* hexagonal Re3Ba5O15Cl (P6_3cm), samarium at the barium position (Sm_Ba): ML-HSE06 (remark: further charges may be stable; 4f levels left out) transition level above valence band (+1/0) 3.4 eV
* crystalline TiCaIr2/HfO2 stack, interfacial oxygen 4.5 nm⁻²: ML-r²SCAN (remark: a learned potential made the glass) unrelaxed work of separation 3.7 J/m²
* trigonal Co4Zn2BeCa3Si12 (P3m1): ML-r²SCAN plasma frequency 3.9 eV
* a-AgGeSbSe (atomic ratio Ag:Ge:Sb:Se = 10:40:19:31): ML-r2SCAN+rVV10 (remark: a learned potential made the glass) formation energy 0.0 eV/atom
* tetragonal Sr5Se3 (I4/mmm): ML-r²SCAN resistivity at 300 K 56 μΩ cm
* tetragonal GaMg2AgTe4 (I-42m): ML-r2SCAN+rVV10, without spin-orbit coupling, over all directions electron effective mass 0.21 m_e
* MgTa2N3 (P-3m1), (10-13) surface: ML-r²SCAN work function 3.4 eV
* rhombohedral WO5As (R3): ML-r2SCAN+U+rVV10 predicted band gap 1.4 eV
* tetragonal HfNiH3Pd4Pt (I4mm): ML-r²SCAN predicted band gap 0.0 eV
* wolframite InNbO4(010) grown on rhombohedral Bi2Te2Se(0001): ML-r2SCAN+rVV10 (remark: this method failed a lab check) work of separation 0.4 J/m²
* SrO_x-inserted amorphous SiO2/HfO2 at a cation dose of 3.6×10¹⁴ cm⁻²: ML-r²SCAN (remark: a learned potential made the glass; this method failed a lab check; the HfO2 is largely crystalline) threshold shift -1.15 V
* cubic SrS(100) grown on bcc W(110): ML-r2SCAN+rVV10 (remark: this method failed a lab check) work of separation 1.3 J/m²